Compound & Space group & Case & Theory & Remark & Result \\
\hline
Ag$_2$Ga$_2$SnS$_6$ & Cc & - & ML-r2SCAN & - & K$_0$ 39.9 GPa \\
Na3Ag3W2O6F6 & R-3 & V on W's site & ML-HSE06 & further charges may be stable & (0/+) donor level above the valence band 0.45 eV \\
Bi2OS2 & R-3m & - & ML-HSE06 & - & estimated energy gap 1.48 eV \\
ZrGa3 & C2/m & (001) surface & ML-RPBE & - & E$_{ads}$(C) from RPBE 2.43 eV \\
BaCoO2 & Cmmm & at 300 K & ML-r²SCAN+U & - & lattice thermal conductivity κ$_{pure}$ of isotopically pure material 3.9 W/mK \\
Hf$_5$C$_4$O (1 0 1) surface & I4/m & - & ML-r2SCAN & - & surface formation energy 2.34 J m-2 \\
KHfTe$_2$ & P-6m2 & - & ML-r²SCAN+rVV10 & - & K$_0$ 40.6 GPa \\
Gd$_6$Tm$_3$Mo$_2$WO$_{21}$ & C222$_1$ & - & ML-r²SCAN+U and HSE06 & - & low-frequency dielectric constant 23.0 \\
RbMnP2O7 & P21/c & (001) surface, from the bulk band edges & ML-HSE06 & - & ionization energy 8.46 eV \\
amorphous Sb43Te28Se29 & - & - & ML-r²SCAN+rVV10 & a learned potential made the glass & Young's modulus 20.6 GPa \\
CuGeAsTe (0 1 0) surface & Pca2$_1$ & - & ML-r2SCAN & - & surface formation energy 0.27 J m-2 \\
AlGe$_{23}$ & Pbcm & - & ML-r2SCAN & without LO-TO splitting & highest-frequency Γ mode without LO–TO splitting 327 cm^-1 \\
SnI$_2$ (2L) & - & - & ML-r²SCAN+rVV10 & this method failed a lab check & separation energy per unit area 0.186 J m-2 \\
ferroelectric orthorhombic ZrO$_2$(100)/tetragonal CuAlS$_2$(110) interface, coincidence cell 2 & - & - & ML-r²SCAN+rVV10 with HSE06 band edges & - & valence band offset of the film with respect to the substrate -2.89 eV \\
melt-quenched amorphous Zr$_{0.48}$P$_{0.36}$Ba$_{0.16}$O$_{2.02}$ & - & - & ML-r²SCAN+rVV10 & a learned potential made the glass & density 4.33 g/cc \\
melt-quenched amorphous Al$_{0.54}$Zn$_{0.32}$Hf$_{0.14}$O$_{1.41}$ & - & - & ML-r2SCAN & a learned potential made the glass & static k value 11.3 \\